Surrogate-model predictions

Task: estimate the surrogate r²SCAN+rVV10 result for a Nb3Ge (111)/hexagonal La (0001) stack.
Answer: work of separation 2.81 J/m²

Task: estimate the surrogate r²SCAN+rVV10 result for a Tl (0001)/Zn2V2O7 (110) stack (remark: this method failed a lab check: work of separation).
Answer: work of separation 0.55 J/m²

Q: What does surrogate r²SCAN+rVV10 give for a TiO2 (100) (P42/mnm)/LaP (100) stack?
A: The work of separation is 0.61 J/m².

Task: estimate the surrogate r²SCAN+rVV10 result for a Sb (0001)/rhombohedral Ga2O3 (01-12) stack (remark: this method failed a lab check: work of separation).
Answer: work of separation 0.51 J/m²